Estimated by a model fitted to DFT

According to estimated HSE06, Ga on Te's site next to N on Te's site in sphalerite ZnTe has a complex binding energy, Ga_Te(+1) + N_Te(-1) → Ga_Te–N_Te(0) of 0.68 eV.
According to ML-estimated HSE06, sulfur replacing a silicon atom paired with a Na_i interstitial in silicon has a binding energy (positive if they attract) (between neutral defects) of 0.78 eV.